All results below come from a machine-learned surrogate that estimates what the named method would give; none is a calculation or measurement. Some random noise has been added.

According to ML-HSE06, the complex binding energy (sum of the two neutral formation energies minus that of the neutral pair) for a complex of N at an interstitial site and one Ga atom in place of a host Si atom at nearest-neighbour separation in hafnon, HfSiO4 equals 1.46 eV.
Using ML-HSE06, we find that the pairwise binding energy for a single Cu adatom and Re occupying one W site side by side in monolayer WS2 (remark: all defects neutral) is 1.8 eV.
For the Re(0001)/AlN(11-20) (wurtzite structure) interface with 7.5e14 atoms/cm² of O (remark: this method failed its lab check), the relaxed interfacial work of separation expected from ML-r2SCAN+rVV10 is about 1.44 J/m2.
In the case of Se substituting for Si immediately neighbouring substitutional F in silicon, the defect binding energy (pair and separate parts all uncharged, positive means bound) from ML-HSE06 is 2.36 eV.
